Surrogate-model predictions

InSe(0001) (R3m) covered by LiF(100) (Fm-3m)
functional: ML-predicted r²SCAN+rVV10
ideal work of separation (W<sub>sep</sub>): 0.22 J m-2

Fm-3m ZrC(100) on P6222 TaGe2(10-10)
functional: ML-predicted r²SCAN+rVV10
ideal work of separation (W<sub>sep</sub>): 2.55 J m-2

GaP(110) (F-43m) covered by Pt<sub>5</sub>Se<sub>4</sub>(001) (P2<sub>1</sub>/c)
functional: ML-predicted r²SCAN+rVV10
remark: this method failed a lab check: work of separation
ideal work of separation (W<sub>sep</sub>): 0.91 J m-2

InBi(102) (P4/nmm) covered by TiGa<sub>3</sub>(112) (I4/mmm)
functional: ML-predicted r²SCAN+rVV10
ideal work of separation (W<sub>sep</sub>): 1.13 J m-2

Im-3m Li(100) on Fm-3m Ag(111)
functional: ML-predicted r²SCAN+rVV10
ideal work of separation (W<sub>sep</sub>): 1.57 J m-2

SrCl<sub>2</sub>(111) (Fm-3m) covered by Cu(110) (Fm-3m)
functional: ML-predicted r²SCAN+rVV10
remark: this method failed a lab check: work of separation
ideal work of separation (W<sub>sep</sub>): 0.48 J m-2

BP(110) (F-43m) covered by TaAs(001) (I4<sub>1</sub>md)
functional: ML-predicted r²SCAN+rVV10
remark: this method failed a lab check: work of separation
ideal work of separation (W<sub>sep</sub>): 3.5 J m-2

SrMg<sub>2</sub>As<sub>2</sub>(0001) (P-3m1) covered by MoS<sub>2</sub>(0001) (P6<sub>3</sub>/mmc)
functional: ML-predicted r²SCAN+rVV10
ideal work of separation (W<sub>sep</sub>): 0.43 J m-2

W(110) on top of wolframite-type InTaO<sub>4</sub>(010)
functional: ML-predicted r²SCAN+rVV10
remark: this method failed a lab check: a work of adhesion's change between two substrates
separation work: 2.28 J m-2

P-6m2 WC(11-20) on Fm-3m DyH2(111)
functional: ML-predicted r²SCAN+rVV10
ideal work of separation (W<sub>sep</sub>): 2.75 J m-2

Ti<sub>2</sub>O(0001) (P-3m1) covered by Ta<sub>2</sub>B(101) (I4/mcm)
functional: ML-predicted r²SCAN+rVV10
ideal work of separation (W<sub>sep</sub>): 4.67 J m-2

Ga<sub>2</sub>Te<sub>5</sub>(121) (I4/m) covered by La<sub>2</sub>O<sub>2</sub>Te(103) (I4/mmm)
functional: ML-predicted r²SCAN+rVV10
ideal work of separation (W<sub>sep</sub>): 0.71 J m-2

P-3m1 Sc2C(0001) on Fm-3m ScSb(100)
functional: ML-predicted r²SCAN+rVV10
ideal work of separation (W<sub>sep</sub>): 2.2 J m-2

BiO<sub>2</sub>(100) (C2/c) covered by Ca<sub>3</sub>Ti<sub>2</sub>O<sub>7</sub>(100) (Cmc2<sub>1</sub>)
functional: ML-predicted r²SCAN+rVV10
ideal work of separation (W<sub>sep</sub>): 0.84 J m-2

In(101) on top of delafossite-type PdCoO<sub>2</sub>(01−12)
functional: ML-predicted r²SCAN+rVV10
remark: this method has passed no lab check, and failed one on pairs that react
separation work: 1.53 J m-2

BeS(111)A (F-43m) covered by Co<sub>2</sub>FeAl(111) (Fm-3m)
functional: ML-predicted r²SCAN+rVV10
remark: this method failed a lab check: work of separation
ideal work of separation (W<sub>sep</sub>): 2.1 J m-2